# Machine-learning estimates for materials that may not exist

Compound  Theory  VBO (film relative to the substrate) [eV]
Pbca PdSe2(001) with a P42/nmc ZrO2(001) overlayer  ML-r2SCAN+rVV10 with HSE06 band edges  -3.45
Pmc21 AlGaN2(010) [wurtzite (10-10)] on Fm-3m RbH(100)  ML-r2SCAN+rVV10 with HSE06 band edges  0.76
Pnnm OsSb2(101) with a Fm-3m NaH(100) overlayer  ML-r2SCAN+rVV10 with HSE06 band edges  -2.16
R-3m AgScO2(11-20) with a Cmce BaSiN2(010) overlayer  ML-r2SCAN+rVV10 with HSE06 band edges  1.32
Fd-3m Ge(111) with a C2/c Nb2O5(100) overlayer  ML-r2SCAN+rVV10 with HSE06 band edges  -3.75
R-3m CdCl2(0001) with a P42/mnm TiO2(101) overlayer  ML-r2SCAN+rVV10 with HSE06 band edges  1.48
C2/c Y2SiO5(20-1) with a Pnma BaCu2Se2(001) overlayer  ML-r2SCAN+rVV10 with HSE06 band edges  3.34
F-43m InP(110) with a Pna21 MgSiN2(100) overlayer  ML-r2SCAN+rVV10 with HSE06 band edges  -1.27